Approximate values from a learned model for real and hypothetical materials (not simulated directly):

With ML-r2SCAN meta-GGA, we obtain for ScHf2Ni3 in P4/mmm a reflectance (λ = 633 nm) of 39.7 %.
With ML-r2SCAN meta-GGA, we obtain for monoclinic Ni3Bi4 in C2/m, #12 a reflectance (λ = 633 nm) of 62.3 %.
With ML-r2SCAN meta-GGA, we obtain for triclinic CaHf2Fe5Ni10Pt4 in P1, #1 a reflectance (λ = 633 nm) of 61.2 %.
With ML-r2SCAN+rVV10, we obtain for tetragonal CaPt2Sb4 in P42/mnm, #136 a reflectance (λ = 633 nm) of 53.3 %.
Calculations on rhombohedral Rh4SbTe3 in R3m, #160 with ML-r2SCAN meta-GGA yield a reflectance (λ = 633 nm) of 53.7 %.
Calculations on tetragonal SrZn4Au2 in I41/acd, #142 with ML-r2SCAN meta-GGA yield a reflectance (λ = 633 nm) of 64.1 %.
Calculations on ScPdNi in Pnma with ML-r2SCAN meta-GGA yield a reflectance (λ = 633 nm) of 56.1 %.
With ML-r2SCAN meta-GGA, we obtain for tetragonal Pt3Cu in P4/mmm, #123 a reflectance (λ = 633 nm) of 74.4 %.
Calculations on orthorhombic ScZrPt4Si2 in Amm2, #38 with ML-r2SCAN meta-GGA yield a reflectance (λ = 633 nm) of 49.1 %.
With ML-r2SCAN meta-GGA, we obtain for tetragonal Sc3C4 in P4/n, #85 a reflectance (λ = 633 nm) of 41.7 %.
With ML-r2SCAN meta-GGA, we obtain for Ag3Ge4O12 in Im-3 a reflectance (λ = 633 nm) of 23.6 %.
Calculations on rhombohedral Ta3Nb4Al in R-3m, #166 with ML-r2SCAN meta-GGA yield a reflectance (λ = 633 nm) of 63.8 %.
With ML-r2SCAN meta-GGA, we obtain for BaGe3Au2 in P6/mmm a reflectance (λ = 633 nm) of 57.5 %.
Calculations on Ce2CuGa3 in P3m1 with ML-r2SCAN meta-GGA yield a reflectance (λ = 633 nm) of 56.0 %.
With ML-r2SCAN meta-GGA, we obtain for YAg6Au12 in R32 a reflectance (λ = 633 nm) of 80.4 %.
With ML-r2SCAN meta-GGA, we obtain for tetragonal W2Ru5RhB2 in P4/mbm, #127 a reflectance (λ = 633 nm) of 61.9 %.
With ML-r2SCAN meta-GGA, we obtain for Ca2Ta4Zn3SiAg in P312 a reflectance (λ = 633 nm) of 54.2 %.
Calculations on rhombohedral BaRh2Zn9 in R-3m, #166 with ML-r2SCAN meta-GGA yield a reflectance (λ = 633 nm) of 57.6 %.
With ML-r2SCAN meta-GGA, we obtain for monoclinic Ag2AuZn6 in C2/m, #12 a reflectance (λ = 633 nm) of 73.7 %.
Calculations on tetragonal Ti2Ga2Sn in P4/m, #83 with ML-r2SCAN meta-GGA yield a reflectance (λ = 633 nm) of 51.9 %.
Calculations on cubic La6Ni13Ga4 in Im-3m, #229 with ML-r2SCAN meta-GGA yield a reflectance (λ = 633 nm) of 60.5 %.
With ML-r2SCAN meta-GGA, we obtain for rhombohedral Y2Zn2Te in R-3m, #166 a reflectance (λ = 633 nm) of 38.2 %.
Calculations on orthorhombic Ca2CoPd4B4 in Fmmm, #69 with ML-r2SCAN meta-GGA yield a reflectance (λ = 633 nm) of 53.3 %.
With ML-r2SCAN meta-GGA, we obtain for tetragonal TaW2Ga2 in P4/mbm, #127 a reflectance (λ = 633 nm) of 51.6 %.